Approximate values: calculated results with some random noise added.

The hole barrier from the first layer into the second obtained with approximate HSE06 + spin-orbit coupling for the InGaP (56.25% In)/Al₀.₂₅Ga₀.₇₅As₀.₅P₀.₅ interface, coherently strained to (001)-oriented GaAs is about -0.28 eV.
The approximate DFT-r2SCAN value of the free energy of segregation to grain boundaries for Ca in the Ag matrix (T = 400 K) is -0.50 eV.
Method: approximate DFT-HSE06; property: binding energy (positive if they attract) (between neutral defects); structure: the hydrogen–aluminum complex (Hᵢ–Al_Ga) in InGaZnO₄ (P2/m, alloy in an ordered configuration); value: 0.03 eV.
The short answer is that the approximate DFT-HSE06 transition level above valence band (+1/-1) for the hydrogen–magnesium complex (Hᵢ–Mg_Hf) in monoclinic HfO₂ (remark: the host may rearrange around Mg_Hf–H_i(+1)) is about 0.9 eV.
At the approximate DFT-HSE06 level, the binding energy (positive if they attract) (between neutral defects) for the gallium–aluminum complex (GaSn–AlSn) in rutile SnO₂ (remark: the host may rearrange around Al_Sn–Ga_Sn(0)) is 0.3 eV.
